# Machine-learning estimates for known or invented materials (not calculations)

Crystal; Space group; Theory; Bulk modulus [GPa]
Y8AgCu2; P4/mmm, no. 123; ML-r2SCAN; 52
Mg2NiZn; P2/m; ML-r2SCAN; 72
V2Nb2Ni; Fmmm, no. 69; ML-r2SCAN; 189
Ca3Cu2Sr9; Immm, no. 71; ML-r2SCAN; 14.8
Ni3HfO5; P3; ML-r2SCAN+U+rVV10; 186
Sc4InAg7Sn4; P-1; ML-r2SCAN+rVV10; 91
Ba2TaO3P; Immm, no. 71; ML-r2SCAN; 103
Ni7Sc16TcO32; C2, no. 5; ML-r2SCAN+U; 177